A fitted model's guesses for known or invented materials

With ML-r2SCAN+rVV10 with HSE06 band edges, we obtain for a Cs-site vacancy (V_{Cs}) in CsLuSe3S (P-1) (Δμ at the growth limit of lowest defect ΔHf) (remark: further charges may be stable) a defect formation energy of the 0 charge state for EF at the valence band edge of 0.87 eV.
With ML-r2SCAN+rVV10, we obtain for a film of pentatitanium trisilicide (0001) (P6_3/mcm) on InGaAs2(112) (P-4m2) [zincblende (110)] an interfacial dipole energy of -1.63 eV.
With ML-r2SCAN+rVV10 and r2SCAN, we obtain for Ba2ZnBiF (Cmc2_1) a largest shear piezoelectric modulus d of 18.4 pC/N.
With ML-r2SCAN+rVV10 shifted to the HSE06 gap, we obtain for S28H34Y8O4Se2 (P-1) a photon energy hν at the 1 per micron onset of direct absorption of 3.13 eV.
With ML-r2SCAN+rVV10, we obtain for amorphous Zn41Hf31In28 oxide (remark: a learned potential made the glass) an average distance between bonded atoms of 2.078 Å.
With ML-r2SCAN+rVV10, we obtain for Pt6H10Cl2N4 (P21/c) a ρ_calc of 8.28 g/cm3.
Calculations on Cu2UO2(AsO4)2 (100) (C2/m) with ML-DFT-r2SCAN yield an occupied surface-state level above the bulk VBM of 0.254 eV.
With ML-DFT-r2SCAN, we obtain for PrGeIn5 (P4/mmm) a ħω of the lowest plasmon of 12.0 eV.
Calculations on RbK2PdF5 (P4/mbm) with ML-r2SCAN shifted to the HSE06 gap + spin-orbit coupling yield an estimated blueshift of the absorption onset from the bandgap of 0.155 eV.
Calculations on Cs3K6Ag9B8As2P12 (R-3m) with ML-r2SCAN+rVV10 yield a me* along c of 0.87 m0.
With ML-r2SCAN+rVV10, we obtain for ordered Hg0.5Zn0.5AlGaSnAsP3 (P1) an average volume per atom of 22.4 Å^3/atom.
With ML-r2SCAN+rVV10, we obtain for Ni2GeTe5 (P-3m1) an interband ε2 at 1.5 eV of 31.1.
With ML-r2SCAN+rVV10, we obtain for SrNi4As12 (P4/nmm) an interband ε2 at 3 eV of 17.9.
With ML-DFT-r2SCAN, we obtain for Fe3AlGe (R-3m) a centroid of the phonon DOS of 214 cm⁻¹.
With ML-DFT-r2SCAN, we obtain for Sc4Rh3P (P4/mmm) a vl of 5.64 km/s.
With ML-r2SCANh, we obtain for Ba5Sb2O9(O2) (C2/c) a ρ_calc of 6.29 g/cm3.